Properties predicted by machine learning for materials that may not exist:

HfNi₄Sc [F4̄3m] by ML-r2SCAN meta-GGA => rigidity modulus 83 GPa